W4Ir5Zn (No. 123); ML-r2SCAN; interband imaginary permittivity ε″ at 2 eV: 29.6
Ti4RhPd3 (No. 123); ML-r2SCAN; elastic constant C11: 286 GPa